{"formula": "Tl3Mg2PaTe6", "sg": "C2/m", "xc": "ML-r2SCAN meta-GGA", "me* [mₑ]": 12}
{"formula": "CoTe7Se8O32", "sg": "P1", "xc": "ML-r2SCAN meta-GGA", "me* [mₑ]": 11}
{"formula": "H10C11I2Br", "sg": "Cc", "xc": "ML-r²SCAN+rVV10", "me* [mₑ]": 4}
{"formula": "Si6H16BrN", "sg": "P21", "xc": "ML-r²SCAN+rVV10", "me* [mₑ]": 1.5}
{"formula": "Cs2CuGeO4", "sg": "I-4", "xc": "ML-r2SCAN meta-GGA", "me* [mₑ]": 15}
{"formula": "ScNbF7", "sg": "Imma", "xc": "ML-r²SCAN+rVV10", "me* [mₑ]": 4}
{"formula": "Y2VCr3Se2S6", "sg": "P-1", "xc": "ML-r2SCAN meta-GGA", "me* [mₑ]": 2.0}
{"formula": "LaHfSbO5", "sg": "P2", "xc": "ML-r²SCAN+rVV10", "me* [mₑ]": 0.9}
{"formula": "HfOSe", "sg": "R3m", "xc": "ML-HSE06 with spin-orbit coupling where it matters, over all directions", "me* [mₑ]": 0.7}
{"formula": "Ba2Ru7O18", "sg": "P-1", "xc": "ML-r²SCAN+U", "me* [mₑ]": 6}
{"formula": "N3H6F3O3SSe2", "sg": "P-1", "xc": "ML-r²SCAN+rVV10", "me* [mₑ]": 2.2}
{"formula": "MgGeSe3", "sg": "C2/m", "xc": "ML-r²SCAN+rVV10", "me* [mₑ]": 0.3}
{"formula": "InAl2AsP2", "sg": "Cmc21", "xc": "ML-r²SCAN+rVV10", "me* [mₑ]": 0.4}
{"formula": "Y9Mg2MnGa4N16", "sg": "P3", "xc": "ML-r²SCAN, without spin-orbit coupling, over all directions", "me* [mₑ]": 3}
{"formula": "Cs2HgPu3O12", "sg": "C2/m", "xc": "ML-r2SCAN meta-GGA", "me* [mₑ]": 5}
{"formula": "MgBiF5", "sg": "C2/c", "xc": "ML-r2SCAN meta-GGA", "me* [mₑ]": 1.3}
{"formula": "Cs3BiF6", "sg": "P21/c", "xc": "ML-r2SCAN meta-GGA", "me* [mₑ]": 2.1}
{"formula": "Ba2SrCaSb2O", "sg": "Immm", "xc": "ML-r²SCAN+rVV10", "me* [mₑ]": 0.24}
{"formula": "NaFeBeH6", "sg": "P312", "xc": "ML-r2SCAN meta-GGA", "me* [mₑ]": 5}
{"formula": "Cr2Ru2O11", "sg": "R-3m", "xc": "ML-r²SCAN+U", "me* [mₑ]": 2.5}
{"formula": "ordered YAgTe1.5S0.5", "sg": "Cm", "xc": "ML-r²SCAN+rVV10", "me* [mₑ]": 0.6}
{"formula": "Cs6Zn2O5", "sg": "Cm", "xc": "ML-r²SCAN+rVV10", "me* [mₑ]": 0.4}
{"formula": "C34H26Se4", "sg": "Pc", "xc": "ML-r²SCAN+rVV10", "me* [mₑ]": 4}
{"formula": "C17H20Br2O", "sg": "P21", "xc": "ML-r²SCAN+rVV10", "me* [mₑ]": 6}